Surrogate-model predictions

compound	method	remark	work of separation [J/m²]
K-ended KMgF3(001) (cubic perovskite type)/Ru(0001) interface	ML-r2SCAN+rVV10	this method failed a lab check: a work of adhesion's change between two substrates	0.36
PdTe(10-10)/W2B(001) junction	ML-r2SCAN+rVV10	-	3.22
YPt3(111)/RhF3(0001) junction	ML-r2SCAN+rVV10	this method failed a lab check: work of separation	3.64
NbAs(001)/SrMg2Sb2(0001) junction	ML-r2SCAN+rVV10	this method failed a lab check: work of separation	2.04
Zr5Te4(110)/TiO(001) junction	ML-r2SCAN+rVV10	-	1.54
Y5Ge3(10-10)/LuNiSb(110) junction	ML-r2SCAN+rVV10	this method failed a lab check: work of separation	2.17
VRh3(110)/TiNiSn(110) junction	ML-r2SCAN+rVV10	this method failed a lab check: work of separation	4.05
Ba(110) on WO3(010) (monoclinic tungsten trioxide structure)	ML-r2SCAN+rVV10	this method failed a lab check: a work of adhesion's change between two substrates	2.67
Co2FeAl(110)/rock-salt NbN(100) junction	ML-r2SCAN+rVV10	-	2.7
Mo3Ge(100)/ZrS(001) junction	ML-r2SCAN+rVV10	-	2.03
VB(010)/Cd(10-11) junction	ML-r2SCAN+rVV10	-	3.01
LaPt2(110)/RbSmSe2(10-14) junction	ML-r2SCAN+rVV10	this method failed a lab check: work of separation	1.11
Be(0001)/tetragonal BaTiO3(100) junction	ML-r2SCAN+rVV10	this method failed a lab check: work of separation	1.4
YPt2(110)/LuMg(100) junction	ML-r2SCAN+rVV10	-	4.22
In(110)/HoTl(100) junction	ML-r2SCAN+rVV10	-	2.1
P63/mmc Mg(0001) on R-3m BaTiF6(11-20)	ML-r2SCAN+rVV10	this method failed a lab check: work of separation	0.48
TiIr3(110)/MgCu2(100) junction	ML-r2SCAN+rVV10	-	3.92
YIr2(100)/HoHg(100) junction	ML-r2SCAN+rVV10	-	3.91
ZrC(100)/ScPt3(111) junction	ML-r2SCAN+rVV10	-	2.75
Ta2N(10-10)/PtSn(10-10) junction	ML-r2SCAN+rVV10	-	2.64
TiSi2(010) (Fddd)/HoRh(111) junction	ML-r2SCAN+rVV10	-	3.98
Ta(110)/BiO2(100) junction	ML-r2SCAN+rVV10	this method failed a lab check: work of separation	5.04
ScAlN2(100) [wurtzite (11-20)]/MgAl2O4(111) junction	ML-r2SCAN+rVV10	-	3.14
Nb21S8(110)/body-centered cubic W(100) junction	ML-r2SCAN+rVV10	-	5.76